Estimates, from a fitted model

Columns: ML-estimated bandgap [eV]; ML-estimated static relative permittivity; ML-estimated bulk modulus [GPa]
Se0.94Te0.06 (#154) | 1.69 12.9 15.4
Pnma CdIrO3 | 0.27 17.8 202
Co3 O8 Ta2 | 2.84 16.4 164
P2 Pd1 Rb2 | 1.40 10.5 22.1
AlTa0.2Nb0.8O4 | 4.52 13.0 185
RbIn5S7.6Se0.4 (#12) | 2.21 14.5 43.4
Hg2 N3 Ta1 | 1.71 24.3 93
BaAg0.06H0.94F | 3.34 9.5 39.2
Bi4 Nb3 O12 Rb1 | 3.02 84 78
In0.52Ga0.48AgSe2 | 1.51 10.0 47.8
In2FeS3.15Se0.85 | 1.32 11.9 44.9
Ge2 Te3 | 1.02 19.5 23.8
Ge0.99Ti0.01O | 2.07 13.7 37.8
Fe1 I1 N2 O2 | 2.07 7.2 19.4
I4/mmm RbAgHgS2 | 2.18 12.9 25.9
In2S2.7Se0.3 | 2.03 16.2 56